{"formula": "AlIr on amorphous Al2O3", "xc": "ML-r2SCAN", "remark": "a learned potential made the glass", "work of adhesion Wad for rigid separation [J/m^2]": 2.13}
{"formula": "ZnSr/amorphous Al2O3 interface, interfacial oxygen 4.5 nm⁻²", "xc": "ML-r2SCAN", "remark": "a learned potential made the glass", "work of adhesion Wad for rigid separation [J/m^2]": 2.38}
{"formula": "crystalline HfTi/amorphous HfO2 interface", "xc": "ML-r2SCAN", "remark": "a learned potential made the glass", "work of adhesion Wad for rigid separation [J/m^2]": 4.27}
{"formula": "VZr/amorphous HfO2 interface, interfacial oxygen 2 nm⁻²", "xc": "ML-r2SCAN", "remark": "a learned potential made the glass", "work of adhesion Wad for rigid separation [J/m^2]": 3.72}
{"formula": "Ba3Ti on amorphous ZrO2", "xc": "ML-r2SCAN", "remark": "a learned potential made the glass", "work of adhesion Wad for rigid separation [J/m^2]": 3.17}
{"formula": "AgCd/amorphous ZrO2 interface, interfacial oxygen 2 nm⁻²", "xc": "ML-r2SCAN", "remark": "a learned potential made the glass", "work of adhesion Wad for rigid separation [J/m^2]": 2.11}
{"formula": "crystalline Ru3Pd/amorphous Al2O3 interface", "xc": "ML-r2SCAN", "remark": "a learned potential made the glass", "work of adhesion Wad for rigid separation [J/m^2]": 1.27}
{"formula": "ZnRh/amorphous HfO2 interface", "xc": "ML-r2SCAN", "remark": "a learned potential made the glass", "work of adhesion Wad for rigid separation [J/m^2]": 1.33}